{"compound": "Lu4Pd3(105) surface", "space_group": "I4/mmm", "method": "ML-r2SCAN meta-GGA", "workfunction [eV]": 3.39}
{"compound": "junction between Al0.75In0.25P0.6875Sb0.3125 and InP, coherently strained to (001)-oriented GaAs", "method": "ML-HSE06 with spin–orbit coupling", "remark": "this method failed a lab check", "valence band lineup (Al0.75In0.25P0.6875Sb0.3125 measured from InP) [eV]": 0.35}
{"compound": "MgSc6Si2O14", "space_group": "P3", "method": "ML-r2SCAN meta-GGA", "bulk modulus B0 [GPa]": 168}
{"compound": "RbMgCl3", "space_group": "Pmmn", "method": "ML-r²SCAN+rVV10", "electron effective mass m* [m0]": 0.41}
{"compound": "CrNiC", "space_group": "Pnma", "method": "ML-r2SCAN meta-GGA", "bulk modulus B0 [GPa]": 203}
{"compound": "TaV2NiC2", "space_group": "R3m", "system": "neutral Ta vacancy, Ta-rich", "method": "ML-r2SCAN meta-GGA", "ΔEf [eV]": 3.86}
{"compound": "Fr2KAgF6", "space_group": "Fm-3m", "method": "ML-HSE06 hybrid DFT", "estimated energy band gap [eV]": 3.03}
{"compound": "non-crystalline C18Se82", "method": "ML-r²SCAN+rVV10", "remark": "a learned potential made the glass", "density ρ [g cm⁻³]": 3.94}